ML-GW (G₀W₀@r2SCAN) gives SnC$_{3}$O$_{8}$ (space group Immm, orthorhombic) an estimated band gap of 6.60 eV.
ML-DFT-r2SCAN gives ZnMg$_{3}$F$_{8}$ (space group Pm$\bar{3}$m, cubic) an estimated band gap of 6.51 eV.
ML-HSE06+D3 predicts that K$_{2}$Se (space group P6$_{3}$/mmc, hexagonal) has an E$_{form}$ of -1.17 eV atom⁻¹.
ML-DFT-HSE06 predicts that Co on Cu's site in BaYCuSe3 (space group Cmcm) (remark: further charges may be stable) has a (+/0) defect level above the top of the valence band of 0.95 eV.
ML-DFT-r2SCAN predicts that a single F ↔ Al site swap in PtAl$_{7}$F$_{24}$ (space group P$\bar{1}$, triclinic) (charge: 0) has a close anti-site pair energy of 8.34 eV.
ML-DFT-r2SCAN predicts that a-Al$_{0.53}$Si$_{0.44}$Sc$_{0.03}$O$_{x}$N$_{y}$ (N/(N+O) = 0.27) (remark: a learned potential made the glass) has an energy of formation of -2.47 eV atom⁻¹.
ML-r2SCAN+rVV10 predicts that LiCaPSe4 (space group P21/m) has an effective mass of holes of 0.91 m₀.
ML-DFT-r2SCAN gives a Va$_\text{Ir}^{×}$ center in IrSb (space group Cmcm, orthorhombic) (iridium-rich environment) a ΔE$_{f}$ of -0.15 eV.
ML-r2SCAN+rVV10 with HSE06 band edges gives I4/m Nb5Se4(110) on Ibam Ba2ZnAs2(010) (remark: this method failed a lab check) a Schottky barrier Φ$_{n}$ of 0.57 eV.
ML-DFT-r2SCAN gives C$_{16}$H$_{15}$FN$_{4}$O (space group P$\bar{1}$, triclinic) a static ε$_{r}$ of 3.94.
ML-r2SCAN with HSE06's shift predicts that amorphous Al86Zr14 oxynitride with 15% N (remark: a learned potential made the glass; this method failed a lab check) has an estimated E$_{g}$ (Tauc) of 4.65 eV.
ML-r2SCAN+rVV10 with HSE06 band edges predicts that the cubic KMgH$_{3}$(110)/hexagonal WSe$_{2}$(0001) interface has a valence band step from the substrate to the film of -1.01 eV.
ML-RPBE predicts that a Fe$_{2}$CuGe(111) slab (space group F$\bar{4}$3m, cubic) has a DFT-RPBE adsorption energy E$_{ads}$ of H of -0.39 eV.
ML-DFT-r2SCAN gives a-Y$_{2}$O$_{3}$-Al$_{2}$O$_{3}$-SiO$_{2}$ (21.4 mol% SiO$_{2}$ and 20.5 mol% Al$_{2}$O$_{3}$, balance Y$_{2}$O$_{3}$) (remark: a learned potential made the glass) a low-frequency dielectric constant of 14.5.
ML-DFT-r2SCAN gives Ta$_{2}$Ni on top of AlGaSb$_{2}$(001) an interfacial energy γ of 0.79 J m⁻².
ML-r2SCAN with HSE06 band edges predicts that Nb3Pb on BP(001) (remark: this method failed a lab check) has a Schottky barrier Φ$_{n}$ of 1.03 eV.
an ML model of a dielectric-dependent hybrid + SOC predicts that the junction between β-Al$_{0.75}$In$_{0.5}$Ga$_{0.75}$O$_{3}$ and β-Al$_{0.25}$In$_{0.5}$Ga$_{1.25}$O$_{3}$ on a (010) β-In$_{0.25}$Ga$_{1.75}$O$_{3}$ substrate (remark: this method failed a lab check) has a valence band step from the second layer to the first layer of -0.10 eV.
ML-r2SCAN+rVV10 gives a-Se$_{78}$Ge$_{18}$Te$_{4}$ (remark: a learned potential made the glass) a Young's modulus (Y) of 12.9 GPa.
an ML model of a dielectric-dependent hybrid + SOC gives the junction between LaAl$_{0.75}$Y$_{0.25}$O$_{3}$ and PbHf$_{0.25}$Ge$_{0.75}$O$_{3}$ on a (001) BaTiO$_{3}$ substrate (remark: this method failed a lab check) a valence band step from the second layer to the first layer of -0.80 eV.
ML-DFT-r2SCAN gives the (10-10) surface of NaCl (space group P63mc) a S adsorption energy (r2SCAN) of 1.07 eV.
ML-r2SCAN with HSE06 band edges gives a N$_\text{O}$ center in GaTaO$_{4}$ (space group P2/c, monoclinic) (remark: further charges may be stable) a (+/0) defect level above the top of the valence band of 1.63 eV.
ML-HSE06 + SOC gives the junction between In$_{0.6875}$Ga$_{0.3125}$As and GaSb on a (001) GaAs substrate (remark: this method failed a lab check) a conduction band step from the first layer to the second layer of 0.68 eV.
ML-DFT-r2SCAN predicts that a-Se$_{63}$Ge$_{30}$Sb$_{7}$ (remark: a learned potential made the glass) has a low-frequency dielectric constant of 11.4.
ML-r2SCAN with HSE06 band edges gives HfAl$_{3}$ on top of 3C-SiC(110) (remark: this method failed a lab check) a Schottky barrier Φ$_{n}$ of 0.65 eV.
ML-r2SCAN with HSE06 band edges predicts that Sc3FeC4 on GaN(0001) (remark: this method failed a lab check) has a Schottky barrier Φ$_{n}$ of 0.67 eV.
ML-r2SCAN+rVV10 with HSE06 band edges gives the Al(111)/1L α-In$_{2}$Se$_{3}$ (tetrahedral In down) contact (remark: this method failed a lab check) a Schottky barrier Φ$_{n}$ of 0.22 eV.
ML-DFT-r2SCAN gives Fe$_{48}$Co$_{30}$B$_{14}$Hf$_{8}$ metallic glass (remark: a learned potential made the glass) a density (d) of 8.79 g/cc.
ML-r2SCAN+rVV10 with HSE06 band edges predicts that C on Sb's site in Ba2AgSb (space group Fm-3m) (in the growth that favours it most) (remark: further charges may be stable) has a ΔH$_{f}$ (E$_{F}$ = E$_{VBM}$ + E$_{g}$/2) of 4.09 eV.
ML-DFT-r2SCAN predicts that the (101) surface of HfCuSi (space group Pnma) has an E$_{vac}$ − E$_{F}$ of 4.40 eV.
ML-DFT-r2SCAN predicts that KNbO(P$_{2}$O$_{7}$) (space group P$\bar{1}$, triclinic) has an ε$_{elec}$ from r2SCAN of 2.85.
ML-DFT-r2SCAN predicts that a NaLi$_{2}$MnCuSi$_{2}$Se$_{6}$(012) slab (space group P2$_{1}$/c, monoclinic) has an ionization potential (IP) of 4.74 eV.
ML-DFT-r2SCAN predicts that Nb$_{2}$Ga$_{12}$Pb$_{3}$O$_{28}$ (space group Aem2, orthorhombic) has an electron effective mass of 1.66 m₀.